Estimates, from a fitted model

ML-estimated average atomic volume [Å³/atom]:
B3H20In3N3 = 10.98
Mo3Bi2C15O15 = 17.40
intermetallic TmAu3Sn0.2Al6.8 = 17.72
Sr0.95Ba0.05Au2O4 = 13.93
Co3Ca2Sr3S9Cl = 22.5
LaFeS2 (lanthanum iron sulfide) = 20.8
Sn4Ga7As6 (tin gallium arsenide) = 25.1
Rb6CoNiC10S4N4 = 22.1
HfBaGe2O7 (C2, monoclinic) = 14.62
Ta3O (tantalum oxide) = 14.73
RbGdV4O12 (rubidium gadolinium vanadium oxide) (C2/c, monoclinic) = 15.19
Rb4NdTlSn2S8 = 29.7
intermetallic LaInBi2 = 30.4
Ce4Ni3Si (cerium nickel silicide) = 22.0
TiGeO4 = 10.06
Hg2Mg2OF6 = 12.52
Au0.15B0.85ClO2F4 = 13.77
Ho3NbB7 (holmium niobium boride) = 11.70
BaTb2CdO5 (barium terbium cadmium oxide) = 15.13
Al3Mg2Si3H3O14 = 9.06
intermetallic ScPt13 = 15.47
Sr3CsTaO6 = 16.95
Cs3TaCu3Br14 (cesium tantalum copper bromide) = 33.0
Cu3Ge4K2O12 = 13.79